Surrogate-model predictions

Within estimated HSE06 hybrid DFT, Li substituting for Si complexed with I substituting for N in β-Si3N4 is found to have an E_bind for neutral pair from neutral constituents (energy released on pairing) of 8.34 eV.
Interstitial Cu next to interstitial Na in α-Al2O3 (space group R-3c) was studied in ML-HSE06 hybrid DFT, where its E_bind for neutral pair from neutral constituents (energy released on pairing) equals 2.53 eV.
As substituting for N complexed with As substituting for N in AlN was studied in ML-predicted HSE06 hybrid DFT, where its E_bind for neutral pair from neutral constituents (energy released on pairing) equals 0.03 eV.
Cu substituting for Ga complexed with C substituting for Ga in GaN was studied in estimated HSE06 hybrid DFT, where its E_bind for C_Ga^• + Cu_Ga^× → (C_Ga–Cu_Ga)^• (energy released on pairing) equals 1.09 eV.
Fe substituting for Ga complexed with Be substituting for Ga in monoclinic ZnGaInO4 (space group P2/m) (an ordered alloy) was studied in estimated HSE06 hybrid DFT, where its E_bind for Be_Ga′ + Fe_Ga^× → (Be_Ga–Fe_Ga)′ (energy released on pairing) equals 0.08 eV.
Nb on Hf's site next to interstitial O in HfO2 (space group Pca21) was studied in estimated HSE06 hybrid DFT, where its E_bind for Nb_Hf′′′′′ + O_i′′ → (Nb_Hf–O_i)′′′′′′′ (energy released on pairing) equals -0.18 eV.
K at an interstitial site complexed with the Si vacancy in 3C-SiC (space group F-43m) was studied in surrogate HSE06 hybrid DFT, where its E_bind for V_Si^× + K_i^• → (V_Si–K_i)^• (energy released on pairing) equals 1.08 eV.
I substituting for O complexed with Hf substituting for Si in quartz (SiO2) (space group P3221) was studied in ML-estimated HSE06 hybrid DFT, where its E_bind for neutral pair from neutral constituents (energy released on pairing) equals 0.81 eV.
Be at an interstitial site complexed with Ga substituting for Sn in romarchite (SnO) was studied in surrogate HSE06 hybrid DFT, where its E_bind for n-type limit, EF = Ec (energy released on pairing) equals 0.92 eV.
Within estimated HSE06 hybrid DFT, Li at an interstitial site complexed with O substituting for As in GaAs is found to have an E_bind for O_As′ + Li_i^• → (O_As–Li_i)^× (energy released on pairing) of 0.89 eV.
Ge substituting for Zn complexed with C substituting for O in ZnO was studied in surrogate HSE06 hybrid DFT, where its E_bind for C_O′ + Ge_Zn^•• → (C_O–Ge_Zn)^• (energy released on pairing) equals 2.1 eV.
Sr substituting for Zr complexed with Re substituting for Zr in monoclinic ZrO2 was studied in surrogate HSE06 hybrid DFT, where its E_bind for n-type limit, EF = Ec (energy released on pairing) equals -0.51 eV.